- interface of In0.0625Ga0.9375As0.5625Sb0.4375 with AlSb0.875As0.125, (110) orientation, at the in-plane lattice constant of InP: ML-HSE06+SOC (remark: this method failed a lab check) conduction band step from In0.0625Ga0.9375As0.5625Sb0.4375 to AlAs0.125Sb0.875 0.35 eV
- Cs6Ni5O9(O2) [P-1]: ML-r2SCAN+U, with HSE06's ε∞ static ε_r 8.6
- Ga(010) on SrO-ended SrTiO3(001) (cubic perovskite structure): ML-r2SCAN+rVV10 with HSE06 band edges φ_Bn 0.55 eV
- Al4Co16Rh3Fe [P-43m, no. 215]: ML-DFT (r2SCAN) resistivity ρ at 300 K 20.1 uOhm cm
- TiAl(101) on N-ended Ta2N(0001) (ε-Fe2N structure): ML-r2SCAN+rVV10 (remark: this method failed a lab check) work of interfacial separation per unit area 4.03 J/m2
- CuPd (110)/BaF2 (110) interface: ML-r2SCAN+rVV10 (remark: this method failed a lab check) work of interfacial separation per unit area 0.50 J/m2
- RuSb2 (101) [Pnnm]/Cu2ZnSnS4 (001) [I-4] heterojunction, coincidence cell 2: ML-r2SCAN+rVV10 with HSE06 band edges valence band step from Cu2ZnSnS4 to RuSb2 0.60 eV
- Ag2GdSi2 [I4/mmm, no. 139]: ML-DFT-PBEsol resistivity ρ at 300 K 14.2 uOhm cm
- V3Ge [Pm-3n], Ge and V on each other's sites, charge: 0: ML-DFT (r2SCAN) antisite pair formation energy (nearby sites) 1.39 eV
- ZnAuBa2 [Fmm2, no. 42]: ML-DFT (r2SCAN) resistivity ρ at 300 K 79 uOhm cm
- P63/mmc BaNiO3(11-20) on P63/mmc MoTe2(0001): ML-r2SCAN+rVV10 with HSE06 band edges valence band step from MoTe2 to BaNiO3 -2.01 eV
- monolayer MoTe2 on Sb(01-12): ML-r2SCAN+rVV10 with HSE06 band edges (remark: this method failed a lab check) φ_Bn 0.53 eV